A fitted model's guesses for possibly hypothetical materials.

[ML-DFT-r2SCAN] rubidium scandium aluminum oxide Rb₂Sc₃Al₃O₁₀ (#82), evaluated at temperature T = 300 K: κ_lat without phonon-isotope scattering = 2.1 W/(m K)
[ML-DFT-r2SCAN] V2B3 on AlAs(001): interface energy per unit area = 2.1 J m-2